Estimates, from a fitted model

# ML-estimated energy of formation [eV/at.]; ML-estimated Debye temperature [K]; ML-estimated melting point [K]; ML-estimated average atomic volume [Å³ per atom]; ML-estimated linear thermal expansivity [10⁻⁶/K]
Eu2Cd3C3O12 | -2.10 350 1400 12.3 9.6
Gd2CuSe2Cl6O17 | -1.01 223 640 17.3 22.8
ZnSb6 | -0.05 207 700 29 12.7
V2Ni5C2O12 | -1.67 499 1600 9.8 10.5
Si3Os | -0.18 463 1600 13.8 7.9
Ba13Pr2 | -0.01 109 940 59 20.0
Ti2Si3O10 | -3.17 667 1600 11.9 5.3
LuGe2 | -0.62 284 1400 19.6 13.7